Surrogate-model predictions

- monoclinic ZrO2 (P21/c), Li on Zr's site next to Nb on Zr's site: surrogate HSE06 binding energy (positive if they attract) (Li_Zr(-3) + Nb_Zr(0) → Li_Zr–Nb_Zr(-3)) 0.17 eV